Surrogate-model predictions

surrogate HSE06 gives the Lu-on-Al substitution paired with a single N interstitial at nearest-neighbour distance in α-Al2O3 (remark: shallow levels aren't counted) a E(+1/0) − E_VBM of 2.79 eV.

estimated HSE06 predicts that a complex of Hf on the Ga sublattice and substitutional C on the Ga site at nearest-neighbour separation in wurtzite GaN (remark: shallow levels aren't counted) has a +1/0 thermodynamic level (from VBM) of 3.02 eV.